ML estimates for materials that may not exist (not simulated directly).

ML-HSE06 predicts that Li2Cu2O3 (P-1) has a ΔEf of -1.25 eV per atom.
ML-r2SCAN predicts that Mn4As2Te (I-42d) has a ΔEf of -0.42 eV per atom.
ML-r2SCANh predicts that Sr3Mg3AlCoSb2O14 (I4mm) has a ΔEf of -2.54 eV per atom.
ML-r2SCAN+rVV10 predicts that La8Y8ZnCuBi10 (Pm) has a ΔEf of -0.92 eV per atom.
ML-r2SCAN gives TiAsTe4 (Cm) a ΔEf of -0.36 eV per atom.
ML-r2SCAN+rVV10 predicts that thallium tribromide (C2/m) has a ΔEf of -0.58 eV per atom.
ML-r2SCAN gives BaCa4Rh2 (Ima2) a ΔEf of -0.24 eV per atom.
ML-r2SCAN predicts that PtCu5 (Cm) has a ΔEf of -0.08 eV per atom.
ML-r2SCAN+rVV10 predicts that CsK2RbBr2Cl2 (Cmcm) has a ΔEf of -2.13 eV per atom.
ML-r2SCAN gives Cr3In2As4Pt2Rh (I-4m2) a ΔEf of -0.37 eV per atom.
ML-r2SCAN gives CaWO4 (Pnma) a ΔEf of -2.82 eV per atom.
ML-HSE06 gives AgScWGe2O8 (Cmc21) a ΔEf of -1.95 eV per atom.